Values estimated by a neural network for materials that may not exist (not simulated directly)

We ran ML-r²SCAN+U on Ge2Mn6O12Si in Fd-3m, #227 (300 K) and found that its lattice thermal conductivity κ_pure of isotopically pure material is 4 W/(m·K).
When the (01-13) surface of Cu6B3CN4 in P3m1 is calculated with ML-r²SCAN+rVV10, the workfunction is 4.9 eV.
When AlCs4H12InK2 in P1, #1 is calculated with ML-DFT-r2SCAN, the formation energy from the elements is -0.3 eV atom⁻¹.
We ran ML-PBE0 on the point defect La_Zr in ZrSiO4 (zirconium orthosilicate) in I4_1/amd, #141 (remark: further charges may be stable) and found that its (0/−1) CTL above the VBM is 0.8 eV.